| compound | space group | case | theory | remark | result |
|---|---|---|---|---|---|
| cubic NbSnRb2O6 | Fm-3m | - | ML-DFT-HSE06 | - | formation energy -1.90 eV/atom |
| cubic Cu4RhTa | F-43m | - | ML-DFT-PBEsol | - | predicted band gap 0.00 eV |
| trigonal ZrZn3S5 | P31m | - | ML-r²SCAN+rVV10 | - | bulk modulus 60 GPa |
| cubic RhBiSe | P2_13 | I_{Se} center | ML-DD-RSH-CAM | further charges may be stable | transition level above valence band (+1/0) 0.61 eV |
| rhombohedral YGaAl2O6 | R-3 | - | ML-DFT-HSE06 | - | electronic permittivity 3.35 |
| glassy Si20.3Sr8.7Al8.7O62.3 | - | - | ML-DFT-HSE06 | a learned potential made the glass | predicted gap with tail states 5.49 eV |
| ZnBe2O3 | Cmc21 | - | ML-r²SCAN+rVV10 | - | predicted band gap 4.54 eV |
| tetragonal InSc7As8O32 | P-42m | - | ML-r²SCAN+rVV10, averaged at 300 K | - | mean hole mass 4.8 mₑ |